Machine-learning estimates, not calculations

Calculations on hexagonal CdS(10-10) with a Re(10-11) overlayer with ML-r2SCAN+rVV10 (remark: this method failed a lab check: work of separation) yield an interfacial work of separation of 2.2 J/m^2.

With ML-r2SCAN+rVV10, we obtain for LiBr(100) with a Hf2Te(001) overlayer (remark: this method failed a lab check: work of separation) an interfacial work of separation of 0.5 J/m^2.

Calculations on YMg(100) with a TbMg(111) overlayer with ML-r2SCAN+rVV10 yield an interfacial work of separation of 1.9 J/m^2.

Calculations on YbSi2(10-11) with a Pd3Te2(010) overlayer with ML-r2SCAN+rVV10 yield an interfacial work of separation of 2.1 J/m^2.

Calculations on P-6m2 NbN(10-10) on Pnma PdSi(011) with ML-r2SCAN+rVV10 yield an interfacial work of separation of 1.6 J/m^2.

Calculations on ScNbO4(110) with a tetragonal ZrO2(100) overlayer with ML-r2SCAN+rVV10 yield an interfacial work of separation of 3.2 J/m^2.

With ML-r2SCAN+rVV10, we obtain for Mg2Ge(111) with a Li2Te(111) overlayer an interfacial work of separation of 1 J/m^2.

Calculations on AgI(110) with a cubic LaAlO3(110) overlayer with ML-r2SCAN+rVV10 yield an interfacial work of separation of 0.5 J/m^2.

With ML-r2SCAN+rVV10, we obtain for cubic CdS(110) with a Ba3P4(110) overlayer an interfacial work of separation of 0.7 J/m^2.

Calculations on TiAl(001) with an Ag(110) overlayer with ML-r2SCAN+rVV10 yield an interfacial work of separation of 3.2 J/m^2.

Calculations on TaO2(110) with a Zr(0001) overlayer with ML-r2SCAN+rVV10 yield an interfacial work of separation of 3.3 J/m^2.

With ML-r2SCAN+rVV10, we obtain for monoclinic ZrO2(110) with a Pd2B(010) overlayer (remark: this method failed a lab check: work of separation) an interfacial work of separation of 1.1 J/m^2.

Calculations on K2HgO2(001) with a NiAl(110) overlayer with ML-r2SCAN+rVV10 (remark: this method failed a lab check: work of separation) yield an interfacial work of separation of 0.5 J/m^2.

Calculations on ZnP2(001) with an Al(100) overlayer with ML-r2SCAN+rVV10 (remark: this method failed a lab check: work of separation) yield an interfacial work of separation of 1 J/m^2.

Calculations on Tl(0001) bonded to Sn-terminated CaSnO3(010) with ML-r2SCAN+rVV10 (remark: this method failed a lab check: a work of adhesion's change between two substrates) yield an interfacial work of separation of 0.9 J/m^2.

Calculations on WN(10-10) with a TiN(100) overlayer with ML-r2SCAN+rVV10 yield an interfacial work of separation of 2.6 J/m^2.

Calculations on Tm2O2S(0001) with a BaSe(100) overlayer with ML-r2SCAN+rVV10 yield an interfacial work of separation of 0.5 J/m^2.

Calculations on MnBi(10-10) with a TiSe2(0001) overlayer with ML-r2SCAN+rVV10 yield an interfacial work of separation of 0.4 J/m^2.

With ML-r2SCAN+rVV10, we obtain for La(001) bonded to C-terminated Ti3AlC(001) (remark: this method has passed no lab check, and failed one on pairs that react) an interfacial work of separation of 2.1 J/m^2.

Calculations on Pd(111) bonded to TaN-terminated Ta2N(−12−11) with ML-r2SCAN+rVV10 (remark: this method has passed no lab check, and failed one on pairs that react) yield an interfacial work of separation of 4.6 J/m^2.

Calculations on Sr(001) bonded to HfC(110) with ML-r2SCAN+rVV10 (remark: this method has passed no lab check, and failed one on pairs that react) yield an interfacial work of separation of 2.4 J/m^2.

Calculations on NaI(100) with a PtSn2(111) overlayer with ML-r2SCAN+rVV10 (remark: this method failed a lab check: work of separation) yield an interfacial work of separation of 0.3 J/m^2.

Calculations on Er(0001) with a Ta2C(01-11) overlayer with ML-r2SCAN+rVV10 yield an interfacial work of separation of 3.2 J/m^2.

With ML-r2SCAN+rVV10, we obtain for Zn(0001) bonded to ZnTiO3(10−14) (remark: this method failed a lab check: a work of adhesion's change between two substrates) an interfacial work of separation of 0.6 J/m^2.